Estimates, from a fitted model

For each compound: ML-estimated dielectric constant; ML-estimated thermal conductivity [W/(m K)]; ML-estimated energy gap [electron volts]
NdS6TaTi is 41 1.32 0.74
Ca0.79Ba0.21MnO3 (Pnma, no. 62) is 37 2.33 1.5
Tl0.96Rb0.04F is 23 0.78 3.9
SrZnSn2O6 is 13 3.15 3.6
Ba3TbRhO6 is 16 1.30 2.2
CdSi0.1C0.9O3 is 11 2.59 4.8
Ba3CaNb2S9 is 35 0.73 1.6
As0.3P0.7 is 14 13.7 0.18